crystal; symmetry; system; theory; remark; result
amorphous 29.9Al2O3·46.8HfO2·23.4TeO2; -; -; ML-r2SCAN with HSE06's shift; "a learned potential made the glass; this method failed a lab check"; estimated Tauc gap 4.4 eV
LaOs2/GaN(0001) interface; -; -; ML-r2SCAN with HSE06 band edges; this method failed a lab check; Ec − EF at the interface 0.3 eV
La2YCuO2S2; #115; -; ML-DFT-HSE06; -; ε∞ 6.5
ScSi2O6 (0001); #143; -; ML-DFT-r2SCAN; -; surface formation energy 0.4 J m-2
TiB2 on 4H-SiC(0001); -; -; ML-r2SCAN with HSE06 band edges; this method failed a lab check; Ec − EF at the interface 0.9 eV
Ba2ZnMoO6; #225; Al substituting for Ba (AlBa); ML-DD-RSH-CAM; further charges may be stable; (+1/0) charge transition level above the VBM 3.5 eV
LaSnCu2 (0001); #194; -; ML-DFT-r2SCAN; -; surface formation energy 1.2 J m-2
GdNbO4(110) grown on Si(100); -; -; ML-r2SCAN+rVV10 with HSE06 band edges; 4f levels left out; valence-band offset (GdNbO4 minus Si) -3.6 eV
In0.5625Al0.4375As0.4375P0.5625/In0.25Ga0.75As on InP(001); -; -; ML-HSE06 + spin-orbit coupling; this method failed a lab check; valence-band offset (In0.5625Al0.4375As0.4375P0.5625 minus In0.25Ga0.75As) -0.5 eV
TiNi8InGa6; #160; -; ML-r2SCAN+rVV10; -; shear elastic modulus 53 GPa
Ag2InGaO4; #164; F substituting for O (FO); ML-r2SCAN with HSE06 band edges; further charges may be stable; (0/-1) charge transition level above the VBM 2.0 eV
PtTe2 monolayer on a CuZn(110) electrode; -; -; ML-r2SCAN+rVV10; -; work per unit area to rigidly separate the interface 1.0 J m-2
BiNiP2 (100); #62; -; ML-DFT-r2SCAN; -; E_vac − EF 4.5 eV
Ca5Y3Mg6Cu2; #2; -; ML-DFT-r2SCAN; -; formation enthalpy -0.1 eV per atom
HfGeO4(001)/SnB2(10-12) [P6/mmm] stack; -; -; ML-r2SCAN+rVV10; this method failed a lab check; work of separation 1.0 J m-2
Ba24Ti11ZrNa36; #47; -; ML-DFT-r2SCAN; -; shear elastic modulus 6 GPa